MoCoAs2 [No. 194] | ML-r2SCAN meta-GGA | electrical resistivity at 300 K 38 μΩ·cm
Sc7HfAg4Ga4 [No. 215], neutral Ga vacancy, Ga-rich | ML-r2SCAN meta-GGA | E_f 2.9 eV
SrB2O2(OH)4 [No. 15] | ML-DD-r2SCANH | estimated band gap E_g 9.8 eV
YZrNi8Cu2 [P6/mmm] | ML-r2SCAN, quasi-harmonic to first order | r²SCAN orientation-averaged coefficient of linear thermal expansion at 300 K 11 ×10⁻⁶ K⁻¹
amorphous Ni55Si23B22 oxynitride with 39% N | ML-r2SCAN+rVV10 (remark: a learned potential made the glass) | density 3.8 g/cm3
K3Y2BiS6 [No. 12], Y vacancy | ML-HSE06 hybrid DFT (remark: further charges may be stable) | (1−/0) charge transition level above the VBM 0.9 eV
ErFe4Sb8 [I4/mmm], (110) surface | ML-r2SCAN meta-GGA | vacuum work function 4.5 eV
Ni4RuPt3 [No. 12], (310)-oriented surface | ML-GGA-PBEsol | surface formation energy 2.2 J m-2
GdTaS4 [C2/c] | ML-r2SCAN, quasi-harmonic to first order | r²SCAN orientation-averaged coefficient of linear thermal expansion at 300 K 13 ×10⁻⁶ K⁻¹
Mg3Al2Se6 [C2/m] | ML-r2SCAN meta-GGA | B_0 47 GPa
BL WSe2 | ML-r2SCAN+rVV10 (remark: this method failed a lab check) | work of adhesion 0.35 J m-2
Ca2PbZrO6 [No. 146] | ML-r2SCAN meta-GGA | isotopically pure average lattice thermal conductivity at 300 K (r2SCAN, BTE) 6 W m⁻¹ K⁻¹